Neural-network predictions for real and hypothetical materials (not simulated directly).

- Ra2CuSe3 (Immm): ML-r²SCAN shifted to the HSE06 gap refractive index at 589 nm 2.4
- Sr3GaSb3 (Aea2): ML-r²SCAN+rVV10 shifted to the HSE06 gap refractive index at 589 nm 3.9
- Se8Li7ClO (P2_12_12_1): ML-r²SCAN+rVV10 shifted to the HSE06 gap refractive index at 589 nm 2.6
- BaNdCuTe3 (Cmcm): ML-r²SCAN shifted to the HSE06 gap refractive index at 589 nm 3.3
- NdAl3I12 (P3_121): ML-r²SCAN+rVV10 shifted to the HSE06 gap refractive index at 589 nm 2.0
- Mg2MnAsO6 (P1): ML-r²SCAN+U shifted to the HSE06 gap refractive index at 589 nm 2.0
- orthorhombic Li3FeF6: ML-r²SCAN+U shifted to the HSE06 gap refractive index at 589 nm 1.5
- Cs2TcBrCl5 (I4mm): ML-r²SCAN+rVV10 shifted to the HSE06 gap refractive index at 589 nm 2.0
- Pb2(PO4)At (P2_1/c): ML-r²SCAN shifted to the HSE06 gap refractive index at 589 nm 2.3
- C5H4Cl2Cu3O3 (P21/m): ML-r²SCAN+rVV10 shifted to the HSE06 gap refractive index at 589 nm 2.0
- Li3NaNp2Se6 (C2/m): ML-r²SCAN+rVV10 shifted to the HSE06 gap refractive index at 589 nm 2.8
- MgCr2(SeO3)4 (P1): ML-r²SCAN+U shifted to the HSE06 gap refractive index at 589 nm 2.0
- Ca5Ga5Mo2C3N8 (P-1): ML-r²SCAN shifted to the HSE06 gap refractive index at 589 nm 2.8
- Rb2K5O2I3 (I4/mmm): ML-r²SCAN+rVV10 shifted to the HSE06 gap refractive index at 589 nm 1.8
- Tl2CoCrF6 (P-1): ML-r²SCAN+U shifted to the HSE06 gap refractive index at 589 nm 1.8
- Ca2NiBiO6 (C2/m): ML-r²SCAN+U shifted to the HSE06 gap refractive index at 589 nm 3.0
- MgSe (Pmmn): ML-r²SCAN+rVV10 shifted to the HSE06 gap refractive index at 589 nm 2.1
- Cs2KLaAs2 (Ibam): ML-r²SCAN+rVV10 shifted to the HSE06 gap refractive index at 589 nm 3.0
- Cd3Cu6Ge3Se8S4 (R32): an ML model of an independent-particle absorption spectrum (r²SCAN, shifted to HSE06's gap) refractive index at 589 nm 3.2
- Sr6Pr2Br12O3 (R-3m): ML-r²SCAN+rVV10 shifted to the HSE06 gap refractive index at 589 nm 1.9
- Gd6Si4S17 (P-1): ML-r²SCAN shifted to the HSE06 gap refractive index at 589 nm 2.5
- CsLi2SbSe4 (I-42m): ML-r²SCAN+rVV10 shifted to the HSE06 gap refractive index at 589 nm 2.4
- InGe3PS6O4 (C2/m): ML-r²SCAN+rVV10 shifted to the HSE06 gap refractive index at 589 nm 2.1
- Ba3SrMg16F40 (R3): ML-r²SCAN shifted to the HSE06 gap + SOC refractive index at 589 nm 1.4